Approximate values from a learned model.

Within ML-r²SCAN with HSE06 band edges, Zn on Sc's site in ScAlCO [P63mc] (remark: further charges may be stable) is found to have a (1+/0) CTL above the VBM of 0.01 eV.